Predictions of a model fitted to DFT for possibly hypothetical materials (not calculations):

We ran ML-HSE06 hybrid DFT on O on Sb's site in SrLaSbTe (R3m) (remark: further charges may be stable) and found that its donor level (+/0) above Ev is 0.87 eV.

We ran ML-HSE06 hybrid DFT on Rb2AsPSe4 (I-4) and found that its optical permittivity ε_opt is 4.68.

We ran ML-RPBE on the Hf4GeN2(130) surface (Cmcm) and found that its Ead of H using RPBE is -1.17 eV.

When NaNiInF6 (P-31c) is calculated with ML-HSE06 hybrid DFT, the optical permittivity ε_opt is 2.09.

We ran ML-r2SCAN+U on NaCrB2O5(OH) (Cc) and found that its ΔEf is -2.23 eV per atom.

When Sr5Ag3MoRh11 (Immm) is calculated with ML-r2SCAN meta-GGA, the modulus of rigidity is 41.2 GPa.

We ran ML-r2SCAN with HSE06 band edges on Pt7Cu/3C-SiC(100) (remark: this method failed a lab check) and found that its electron barrier height is 0.73 eV.

When W2TiTaO8 (Cmmm) is calculated with ML-r2SCAN+U, the ΔEf is -2.61 eV per atom.

When the Sb7O13(103) surface (P-1) is calculated with ML-r2SCAN+U+rVV10, the E_vac − E_VBM is 6.11 eV.

We ran ML-r2SCAN meta-GGA on an isolated Nb impurity in fcc Pd and found that its impurity solution energy relative to its pure element is -2.61 eV.

When a Cd self-interstitial (Cd_{i}) in Li5Cd2GaSb8O18 (P-43m) (growth conditions most conducive to defect formation) is calculated with ML-r2SCAN with HSE06 band edges (remark: further charges may be stable), the formation energy for EF in the middle of the band gap is 2.07 eV.

When the (0001) surface of Ca9Sb2Se6 (P-31m) is calculated with ML-r2SCAN meta-GGA, the E_vac − E_VBM is 3.20 eV.

When TaIr/4H-SiC(000-1) is calculated with ML-r2SCAN meta-GGA, the γ_int is 1.39 J/m2.

We ran ML-HSE06 hybrid DFT on a Sr self-interstitial (Sr_{i}) in SrGa2O4 (P21/m) (remark: further charges may be stable) and found that its donor level (+/0) above Ev is 4.88 eV.

We ran ML-r2SCAN meta-GGA on the Mo6Co6C(110) surface (Fd-3m) and found that its γ_surf is 2.95 J/m2.

When interstitial H in SrY2O4 (Pnma) (in the growth that favours it most) is calculated with ML-r2SCAN with HSE06 band edges (remark: further charges may be stable), the formation energy for EF in the middle of the band gap is 0.82 eV.

We ran ML-DFT (PBEsol) on Ti5TaMgSnO (Pmn21) and found that its estimated Eg is 0.00 eV.

We ran ML-r2SCAN meta-GGA on La2Si2O7 (C2/m) (T/K = 300) and found that its isotopically pure lattice thermal conductivity is 4.1 W/(m·K).

When a-Hf0.7Sr0.3O1.24N0.31/GaN is calculated with ML-r2SCAN with hybrid band edges (remark: a learned potential made the glass; this method failed a lab check), the electron barrier height is 1.66 eV.

We ran ML-r2SCAN meta-GGA on Al3Ga6Pd2Au8 (C2/m) and found that its modulus of rigidity is 29.7 GPa.

We ran ML-r2SCAN meta-GGA on Co65Mo10B25 amorphous alloy (remark: a learned potential made the glass) and found that its density is 8.48 g/cc.

We ran ML-r2SCAN, quasi-harmonic to first order on Na2Li2ZrTa2C25 (P4/mmm) and found that its r²SCAN orientation-averaged coefficient of linear thermal expansion at room temperature is 10.8 ppm/°C.

We ran ML-r2SCAN+rVV10 on an Au(100) (Fm-3m)/MoO3(100) (Pnma) stack (remark: this method failed a lab check) and found that its work of separation is 0.53 J/m2.

We ran an ML model of a dielectric-dependent hybrid + spin-orbit coupling on the K0.5Na0.5SbO3/SrZr0.25Ti0.75O3 interface, coherently strained to (001)-oriented PbSnO3 (remark: this method failed a lab check) and found that its ΔEc (SrZr0.25Ti0.75O3 relative to K0.5Na0.5SbO3) is 2.21 eV.